ML estimates for known or invented materials (not simulated directly).

| Formula | Space group | Method | Fractional change in magnetic moment per fractional change in volume |
|---|---|---|---|
| CaCoNiP2 | I-4m2 | ML-r²SCAN | 0.81 |
| WSnCu3Sr3O10 | P2 | ML-r²SCAN | 0.23 |
| Bi5CoAl4O15 | P1 | ML-r2SCAN+U | 0.06 |
| GaCu2CoSc4 | R-3m | ML-r²SCAN | 2.05 |
| Rh4NiAs2 | R-3m | ML-r²SCAN | 3.03 |
| ZnNiIrZr3Ge3 | P-6 | ML-r²SCAN | 2.56 |
| PdMnMoO6 | P-31c | ML-r2SCAN+U | 0.33 |
| NiMg3Se4 | Pmn21 | ML-r2SCAN+rVV10 | 0.20 |
| MoTi2Sc | P4/mmm | ML-r²SCAN | 1.39 |
| Ir2LiO4 | P2/m | ML-r²SCAN | 1.34 |
| VZr4SiTe3 | I4/mcm | ML-r²SCAN | 2.28 |
| Ir2MgO4 | Cm | ML-r2SCAN+U | 0.87 |
| MoTiCa2O6 | P-3m1 | ML-r2SCAN+U | 0.34 |
| K2MnV2Cl2F6 | P21/c | ML-r2SCAN+U | 0.05 |
| CeZr2IrO8 | P1 | ML-r²SCAN | 0.49 |
| Ni2MnGeO6 | P-1 | ML-r2SCAN+U | 0.35 |
| Co2Mo4C | Pmm2 | ML-r²SCAN | 2.54 |
| MgRuLa2N | P4/mmm | ML-r²SCAN | 3.90 |
| MoSn2SO4F2 | R-3m | ML-r2SCAN+U | 0.10 |
| MoMg3O6 | R-3 | ML-r2SCAN+U | 0.22 |
| VLaSrO4 | I4mm | ML-r2SCAN+U | 0.28 |
| FeYSrO4 | R3m | ML-r2SCAN+U | 0.12 |
| La4OV2 | R-3m | ML-r2SCAN+rVV10 | 0.93 |
| Mn9Mg3Y16La4O48 | P-3m1 | ML-r2SCAN+U | 0.22 |
| NiPSe4 | C2/m | ML-r2SCAN+rVV10 | 1.41 |
| CeCrB4 | Pbam | ML-r²SCAN | 2.89 |
| AlCu2MgO10Se2 | P1 | ML-r²SCAN | 0.04 |
| Ca2Cr3Co2TeRhC6 | I-4m2 | ML-r²SCAN | 2.14 |
| MnScIrAl | F-43m | ML-r²SCAN | 0.68 |
| PdIr5 | C2/m | ML-r²SCAN | 8.36 |
| CuCe2SrS5 | I4/mcm | ML-r²SCAN | 0.33 |
| Nb4CoRh5 | P-1 | ML-r²SCAN | 2.13 |